At the ML-r2SCAN+rVV10 level, monoclinic ordered ReI₁.₅Cl₁.₅O₂ [Pm, #6] shows a slope of E_g versus pressure of -45 meV/GPa.
At the ML-r2SCAN+rVV10 level, orthorhombic Rb₃VO₄ [Pmn2₁, #31] shows a density of 3.73 g/cc.
At the ML-r2SCAN level, orthorhombic Ru₃AlGe₂ [Cmmm, #65] shows a lowest volume plasmon energy E_p of 18.1 eV.
According to ML-r2SCAN, tetragonal Y₅Ir₄Cu [P4/mmm, #123] has an imaginary dielectric function ε_2 (interband only) at 1 eV of 49.2.
According to ML-r2SCAN with HSE06 band edges, bromine incorporated on the oxygen sublattice in orthorhombic CaSnO₃ (at the chemical potential limit most favorable to the defect) (remark: further charges may be stable) has a formation energy at the VBM for charge state +1 of 0.04 eV.
According to ML-r2SCAN, tetragonal Au₅SnSi [P4/mmm, #123] has an imaginary dielectric function ε_2 (interband only) at 5 eV of 5.25.
According to ML-r2SCAN, cubic Y₅Ru₃In₂ [I2₁3, #199] has a 633 nm reflectance of 52.9 %.
At the ML-r2SCAN level, rhombohedral ScZr₂TlC₂Te₂ [R3m, #160] shows an average volume per atom of 20.4 A^3/atom.
According to ML-r2SCAN, hexagonal Sc₅ZnSn₃ [P6₃/mcm, #193] has a real part of the dielectric constant at a wavelength of 633 nm of 2.5.
According to ML-r2SCAN, tetragonal ThNi₂Si₂C [I4/mmm, #139] has an E(lowest non-FM order) − E(FM) of 0 meV per magnetic atom.
According to ML-HSE06, hexagonal PAu₃Sc₄O₈ [P6₃/mmc, #194] has a density of 7.15 g/cc.